Estimated by a model fitted to DFT

Calculations on the +2 state of interstitial Mo in zinc-blende ZnTe with ML-HSE06 yield a hopping barrier for long-range diffusion of 1.12 eV.
Calculations on the -1 state of As_Si bound to a nearest-neighbour Si vacancy in SiC (3C) with ML-predicted r2SCAN yield an activation energy for migration of 3.93 eV.
Calculations on interstitial Sc atoms carrying total charge +1 in ZnO (wurtzite) with estimated HSE06 yield an activation energy for migration of 0.97 eV.
With surrogate r2SCAN, we obtain for As on the Hf site paired with a Hf vacancy, q = -3 in HfO2 (space group P21/c) (monoclinic) a migration enthalpy of 3.52 eV.
Calculations on Co migration by the interstitial mechanism in ZrO2 (space group P21/c) (monoclinic, charge 0) with surrogate HSE06 yield a migration barrier of 2.03 eV.
With ML-r2SCAN, we obtain for interstitial I in the -1 charge state in Al2O3 (space group C2/m) (θ-phase) an activation energy for migration of 0.59 eV.
With estimated r2SCAN, we obtain for vacancy-mediated Y_Zn (V_Zn partner) [-1] in ZnS (zinc-blende) a long-range migration barrier of 1.71 eV.